Machine-learning estimates, not calculations

crystal; method; separation work [J/m2]
hexagonal Ti3Se4(10-10)/tetragonal FePt(100) interface; ML-r2SCAN+rVV10; 2.76
cubic Rb2O(110)/cubic antiperovskite Ca3PN(110) interface; ML-r2SCAN+rVV10; 1.08